formula & space group & functional & static permittivity \\
\hline
PuGe$_{3}$O$_{8}$ & P1 & ML-DFT (r2SCAN) & 8.5 \\
CaIn2O4 & C2 & ML-r2SCAN+U and HSE06 & 11.6 \\
Mg$_{2}$Zr$_{3}$Pt$_{2}$O$_{11}$ & C2 & ML-DFT (r2SCAN) & 17.6 \\
Ba2AlTaO6 & P-3 & ML-DFT (r2SCAN) & 23.1 \\